Machine-learning estimates, not calculations

{"compound": "film of Tb(10-10) (P63/mmc) on MgAl2C2(0001) (P-3m1)", "method": "ML-predicted r²SCAN+rVV10", "remark": "this method failed a lab check: work of separation", "work of separation W_sep [J/m^2]": 2.16}
{"compound": "film of Nb5Te4(100) (I4/m) on ScNiSb(110) (F-43m)", "method": "ML-predicted r²SCAN+rVV10", "remark": "this method failed a lab check: work of separation", "work of separation W_sep [J/m^2]": 1.27}
{"compound": "AgMg(110) on LiGaO2(100) (β-NaFeO2 structure)", "method": "ML-predicted r²SCAN+rVV10", "remark": "this method failed a lab check: a work of adhesion's change between two substrates", "work of separation W_sep [J/m^2]": 1.73}
{"compound": "film of Tb(10-11) (P63/mmc) on Al(111) (Fm-3m)", "method": "ML-predicted r²SCAN+rVV10", "work of separation W_sep [J/m^2]": 2.45}
{"compound": "film of Ti3Al(0001) (P63/mmc) on BaF2(111) (Fm-3m)", "method": "ML-predicted r²SCAN+rVV10", "remark": "this method failed a lab check: work of separation", "work of separation W_sep [J/m^2]": 0.94}
{"compound": "film of LaSeF(10-10) (P63/mmc) on MoO3(100) (Pnma)", "method": "ML-predicted r²SCAN+rVV10", "work of separation W_sep [J/m^2]": 0.44}
{"compound": "film of CoGa3(100) (P42/mnm) on CuS(0001) (P63/mmc)", "method": "ML-predicted r²SCAN+rVV10", "work of separation W_sep [J/m^2]": 1.47}
{"compound": "TiAl(101)/WSi-terminated W5Si3(110) (W5Si3 type) interface", "method": "ML-predicted r²SCAN+rVV10", "remark": "this method has passed no lab check, and failed one on pairs that react", "work of separation W_sep [J/m^2]": 4.14}
{"compound": "film of SnSe2(0001) (P-3m1) on AlP(100) (F-43m)", "method": "ML-predicted r²SCAN+rVV10", "work of separation W_sep [J/m^2]": 0.4}
{"compound": "Re(0001)/V-terminated VB2(0001) (aluminium diboride type) interface", "method": "ML-predicted r²SCAN+rVV10", "remark": "this method has passed no lab check, and failed one on pairs that react", "work of separation W_sep [J/m^2]": 5.79}
{"compound": "film of Pt3Ge2(001) (Pnma) on Mo2N(100) (I41/amd)", "method": "ML-predicted r²SCAN+rVV10", "work of separation W_sep [J/m^2]": 2.39}
{"compound": "film of K(100) (Im-3m) on Pt(111) (Fm-3m)", "method": "ML-predicted r²SCAN+rVV10", "work of separation W_sep [J/m^2]": 1.91}
{"compound": "film of LaN(100) (Fm-3m) on SnO2(101) (P42/mnm)", "method": "ML-predicted r²SCAN+rVV10", "work of separation W_sep [J/m^2]": 2}
{"compound": "film of IrO2(101) (P42/mnm) on HfH2(101) (I4/mmm)", "method": "ML-predicted r²SCAN+rVV10", "work of separation W_sep [J/m^2]": 4.39}
{"compound": "Pmmn Cu3Sn(001) on P21212 Pd7Se4(110)", "method": "ML-predicted r²SCAN+rVV10", "work of separation W_sep [J/m^2]": 2.06}
{"compound": "film of V2C(010) (Pbcn) on Ta5N6(0001) (P63/mcm)", "method": "ML-predicted r²SCAN+rVV10", "work of separation W_sep [J/m^2]": 3.23}
{"compound": "film of SrRuO3(100) (Pnma) on Sr2Nb2O7(010) (Cmc21)", "method": "ML-predicted r²SCAN+rVV10", "remark": "this method failed a lab check: work of separation", "work of separation W_sep [J/m^2]": 1.87}
{"compound": "Fm-3m Al(110) on Fm-3m Rb2Te(110)", "method": "ML-predicted r²SCAN+rVV10", "remark": "this method failed a lab check: work of separation", "work of separation W_sep [J/m^2]": 0.43}
{"compound": "film of TlBr(110) (Pm-3m) on GeTe(100) (Fm-3m)", "method": "ML-predicted r²SCAN+rVV10", "work of separation W_sep [J/m^2]": 0.31}
{"compound": "film of Fe3Al2Si4(010) (Cmcm) on Al2TiO5(010) (Cmcm)", "method": "ML-predicted r²SCAN+rVV10", "remark": "this method failed a lab check: work of separation", "work of separation W_sep [J/m^2]": 1.94}
{"compound": "film of Th(100) (Fm-3m) on WO3(001) (P4/nmm)", "method": "ML-predicted r²SCAN+rVV10", "remark": "this method failed a lab check: work of separation", "work of separation W_sep [J/m^2]": 3.08}
{"compound": "R-3m LiPb(11-20) on Fm-3m TiC(100)", "method": "ML-predicted r²SCAN+rVV10", "work of separation W_sep [J/m^2]": 1.26}
{"compound": "Sr(111)/YSi(010) (CrB type) interface", "method": "ML-predicted r²SCAN+rVV10", "remark": "this method has passed no lab check, and failed one on pairs that react", "work of separation W_sep [J/m^2]": 1.15}
{"compound": "R-3 ZnGeO3(0001) on F-43m GaSb(111)A", "method": "ML-predicted r²SCAN+rVV10", "work of separation W_sep [J/m^2]": 0.83}
{"compound": "film of Ni3Sn4(001) (C2/m) on Ni5Ge3(100) (C2)", "method": "ML-predicted r²SCAN+rVV10", "work of separation W_sep [J/m^2]": 2.65}
{"compound": "Co(0001)/BeO(10−10) (wurtzite type) interface", "method": "ML-predicted r²SCAN+rVV10", "remark": "this method failed a lab check: a work of adhesion's change between two substrates", "work of separation W_sep [J/m^2]": 0.87}
{"compound": "film of Re(10-10) (P63/mmc) on NiAl(110) (Pm-3m)", "method": "ML-predicted r²SCAN+rVV10", "work of separation W_sep [J/m^2]": 3.97}
{"compound": "film of FeNi3(100) (Pm-3m) on Nb2Se(001) (C2/m)", "method": "ML-predicted r²SCAN+rVV10", "work of separation W_sep [J/m^2]": 2.55}
{"compound": "film of Ge2As2Te5(0001) (P-3m1) on RuAl2(101) (Fddd)", "method": "ML-predicted r²SCAN+rVV10", "work of separation W_sep [J/m^2]": 1.22}
{"compound": "Nb(110)/Y2Si2O7(110) (thortveitite type) interface", "method": "ML-predicted r²SCAN+rVV10", "remark": "this method failed a lab check: a work of adhesion's change between two substrates", "work of separation W_sep [J/m^2]": 1.55}
{"compound": "film of Ti2AlC(0001) (P63/mmc) on Mo(111) (Im-3m)", "method": "ML-predicted r²SCAN+rVV10", "work of separation W_sep [J/m^2]": 4.15}
{"compound": "film of TaSi2(10-11) (P6422) on ScTe(10-13) (P63/mmc)", "method": "ML-predicted r²SCAN+rVV10", "work of separation W_sep [J/m^2]": 2.21}